Estimates, from a fitted model

For each compound: ML-estimated volume per atom [Å³ per atom]; ML-estimated highest Raman-active frequency [cm-1]
V2C9Br3F16: 15.43, 1473
Rb4GeI6: 44.8, 144
H9Sr2Si4Br2FS2 [P-1]: 17.51, 1999
AgGeBi2: 26.2, 161
Rb2GdGaC4O12: 13.57, 1503
YbNiSi: 16.63, 333
SmAlO4: 11.25, 850
Rb6GaSb3: 40.9, 205
Sr2ScS3F: 22.1, 403
Ta4Te12Cl: 28.6, 242
TbMg0.03Zn0.97Pd [P-62m]: 19.67, 200
LaSnAs3: 24.9, 222
Mg3P4C4H20N2O12: 9.58, 3066
Rb6Ge2Se7: 34.9, 281
TlNb5S8: 19.33, 449
GdCa5BrO11: 14.20, 701
SiH6CBr3N3: 15.73, 3178
EuZr4: 26.4, 178
Cu2Fe2SiS6: 18.33, 506
KNdCr2Te8: 30.3, 237
KCaCd2B2O6Cl: 14.46, 1344
AsK9N2O4: 22.0, 793
K2NaZn2H5Si4O14: 12.11, 2049
Gd2W4O11 [C2/c]: 12.47, 786
GaH3NCl3: 17.68, 2388
Sc2Si2H2SO11: 11.11, 2407
DyNi2Ge2: 15.95, 274
BaZnSnTe4: 35.8, 215
La3(BiO3)S3: 20.7, 475
Ce2Cu3Sb4 [Pnma]: 23.0, 198
HgFeCl4: 25.1, 339
Ba3GdIr2O9: 14.92, 716